Task: estimate the ML-r²SCAN with HSE06 band edges result for HfOs on F-terminated diamond(111) (remark: this method failed a lab check).
Answer: Schottky barrier to the conduction band 0.86 eV

Task: estimate the ML-r²SCAN+U result for the (001) surface of FeVO4 (C2/m).
Answer: E_surf 0.56 J/m²

Q: What does ML-HSE give for the (100) surface of DyMoSe4Cl (Pmn21) (from the bulk band edges) (remark: 4f levels left out)?
A: The IP is 6.41 eV.

Q: What does ML-r²SCAN give for BaAcTiGa4O10 (P1, no. 1)?
A: The shear modulus μ is 43.9 GPa.

Task: estimate the ML-r²SCAN result for the (11-20) surface of PdRu3B2 (P6/mmm, no. 191).
Answer: E_surf 2.29 J/m²

Task: estimate the ML-HSE06 + SOC result for the junction between Ga0.5In0.5P and CdS, pseudomorphic on GaAs(001) (remark: this method failed a lab check).
Answer: conduction-band offset (CdS minus In0.5Ga0.5P) -0.72 eV

Task: estimate the ML-r²SCAN result for ZrN (P-62m, no. 189).
Answer: orientation-averaged linear expansion coefficient α(300 K) 5.7 ppm/K

Task: estimate the ML-r²SCAN+rVV10 result for melt-quenched amorphous Se0.55Ga0.23Te0.22 (remark: a learned potential made the glass).
Answer: elastic modulus (E) 22.6 GPa

Q: What does ML-r²SCAN give for TaMn2C2 (R-3m, no. 166)?
A: The shear modulus μ is 108 GPa.

Task: estimate the ML-r²SCAN result for ordered Hf0.25Zr0.75V2N3 (R3m, no. 160).
Answer: predicted E_gap 0.00 eV

Task: estimate the ML-r²SCAN+rVV10 with HSE06 band edges result for Ni at the Cu position in Cu2BeSiTe4 (I-42m, no. 121) (at the allowed chemical potentials that minimize its formation energy) (remark: further charges may be stable).
Answer: ΔHf (EF = E_VBM + Eg/2) 1.25 eV

Q: What does ML-r²SCAN+rVV10 give for a Fm-3m Pd(100)/Pm-3m SrTl(110) junction (remark: this method failed a lab check)?
A: The interfacial work of separation is 3.00 J/m².

Task: estimate the ML-r²SCAN with HSE06's shift result for amorphous Ge74In26 oxide (remark: a learned potential made the glass; this method failed a lab check).
Answer: predicted Tauc gap 3.50 eV

Task: estimate the ML-r²SCAN result for Y3RuGa3V2 (P-62m, no. 189).
Answer: predicted E_gap 0.00 eV

Task: estimate the ML-HSE result for KCaBP2O8 (C2/c, no. 15).
Answer: predicted E_gap 7.60 eV

Task: estimate the ML-r²SCAN with hybrid band edges result for a-Pr0.7Ca0.3O1.84N0.2/4H-SiC (remark: a learned potential made the glass; this method failed a lab check; 4f levels left out).
Answer: conduction-band offset (Pr0.7Ca0.3O1.84N0.2 minus 4H-SiC) -0.13 eV

Q: What does ML-r²SCAN give for the (0001) surface of NaCoO2 (P3_121, no. 152)?
A: The IP is 3.85 eV.

Q: What does ML-r²SCAN+rVV10 give for a Fm-3m TaC(100)/Fm-3m PtIn2(110) junction (remark: this method failed a lab check)?
A: The interfacial work of separation is 1.49 J/m².

Q: What does ML-r²SCAN+rVV10 give for melt-quenched amorphous Ti0.41Nb0.31Si0.28O2.16 (remark: a learned potential made the glass)?
A: The elastic modulus (E) is 79 GPa.

Task: estimate the ML-r²SCAN+rVV10 with HSE06 band edges result for Fm-3m PtIn2(110) on F-43m AgI(110) (remark: this method failed a lab check).
Answer: Schottky barrier to the conduction band 1.08 eV

Q: What does ML-r²SCAN with hybrid band edges give for a-Zr0.7Al0.3O1.59N0.18/SiGe (remark: a learned potential made the glass; this method failed a lab check)?
A: The conduction-band offset (Zr0.7Al0.3O1.59N0.18 minus SiGe) is 1.47 eV.

Q: What does ML-r²SCAN give for BiGaSeO6 (P-1, no. 2)?
A: The hole effective mass mh* is 1.19 m_e.

Task: estimate the ML-r²SCAN result for Cr2Ge (P4/nmm, no. 129).
Answer: ħω_p 2.58 eV

Task: estimate the ML-r²SCAN result for SrCoZr (P-6m2, no. 187).
Answer: enthalpy of formation 0.14 eV/atom